Estimates, from a fitted model

Columns: ML-estimated incompressibility [GPa]; ML-estimated formation enthalpy [eV/atom]; ML-estimated fusion temperature [K]; ML-estimated linear thermal expansion coefficient [10⁻⁶/K]
B0.45C0.55N0.67: 37.0 -0.33 812 12.3
BaNiAsF: 64 -1.96 1374 17.2
Yb1.68Ca3.32Ge4: 54 -0.75 1513 16.2
Nd2Zn2C [P63/mmc]: 73 -0.43 1375 11.0
ordered Rb1.5Na0.5S: 20.6 -1.27 1013 31.2
Sc5Yb3O12: 174 -3.89 2573 7.6
S0.94O0.06: 9.4 -0.09 342 29.3
Cs2HfS3: 23.5 -1.74 1381 23.1
Sc2CrIr5C2: 262 -0.58 2089 8.5
Ag2VF5: 46.1 -2.19 879 17.8
Sb4Se10: 20.8 -0.17 684 19.7
Nb2Se5: 44.1 -0.81 1339 12.1
ZnH2SeO5: 49.8 -1.15 734 15.1
TiIn2O5: 174 -2.42 1969 9.5
Sr2Zr2Ge3O9: 80 -2.75 1537 11.0
Al4Ag3N3O15: 56 -1.57 891 13.5